Estimated by a model fitted to DFT

Task: estimate the surrogate r2SCAN+rVV10 result for Pm-3m TmAu(111) on Fm-3m LiCl(100) (remark: this method failed a lab check: work of separation).
Answer: ideal work of separation 0.59 J/m²

Q: What does surrogate r2SCAN+rVV10 give for P4/mmm NbRu(101) on Pnma GeS(100) (remark: this method failed a lab check: work of separation)?
A: The ideal work of separation is 2.1 J/m².

Q: What does surrogate r2SCAN+rVV10 give for P-43m copper niobium selenide (110)/P21/c lanthanum tantalate (100)?
A: The ideal work of separation is 0.76 J/m².

Q: What does surrogate r2SCAN+rVV10 give for R-3m Bi3Se4(0001)/Fm-3m zirconia(111) (remark: this method failed a lab check: work of separation)?
A: The ideal work of separation is 0.28 J/m².

Task: estimate the surrogate r2SCAN+rVV10 result for I4/mmm indium(110)/F-43m boron arsenide (110) (remark: this method failed a lab check: work of separation).
Answer: ideal work of separation 1.18 J/m²

Q: What does surrogate r2SCAN+rVV10 give for Fd-3m HfMo2(111) on P63/mmc Zn(0001)?
A: The ideal work of separation is 3.48 J/m².

Q: What does surrogate r2SCAN+rVV10 give for P-31m strontium metaantimonate (11-20)/Pbcm lead(II) oxide (100)?
A: The ideal work of separation is 0.47 J/m².

Q: What does surrogate r2SCAN+rVV10 give for P63/mmc Ti2AlN(0001)/Pnma LaAsTe(001) (remark: this method failed a lab check: work of separation)?
A: The ideal work of separation is 2.33 J/m².

Q: What does surrogate r2SCAN+rVV10 give for the ilmenite-structured magnesium titanate (10−14)–gallium(010) interface (remark: this method failed a lab check: a work of adhesion's change between two substrates)?
A: The ideal work of separation is 0.63 J/m².

Q: What does surrogate r2SCAN+rVV10 give for Pmmn Cu3Al(021) on P63mc BeO(10-10) (remark: this method failed a lab check: work of separation)?
A: The ideal work of separation is 1.38 J/m².

Task: estimate the surrogate r2SCAN+rVV10 result for Pm-3n Cr3Si(100) on P63/mmc Ti2AlC(0001).
Answer: ideal work of separation 4.8 J/m²

Task: estimate the surrogate r2SCAN+rVV10 result for P63/mmc vanadium aluminum carbide (0001)/R-3 antimony triiodide (0001) (remark: this method failed a lab check: work of separation).
Answer: ideal work of separation 1.79 J/m²

Task: estimate the surrogate r2SCAN+rVV10 result for F-43m SiC(110) on Pa-3 ZnSe2(110).
Answer: ideal work of separation 1.57 J/m²

Task: estimate the surrogate r2SCAN+rVV10 result for P4/mmm potassium tetrachloroplatinate (001)/Fm-3m cesium hexachloroplatinate (100).
Answer: ideal work of separation 0.53 J/m²

Task: estimate the surrogate r2SCAN+rVV10 result for Pm-3m ErMg(110)/C2/m Ni3Sn4(100).
Answer: ideal work of separation 3.03 J/m²

Task: estimate the surrogate r2SCAN+rVV10 result for C2/m indium germanate (010)/Fm-3m strontium oxide (100).
Answer: ideal work of separation 1.29 J/m²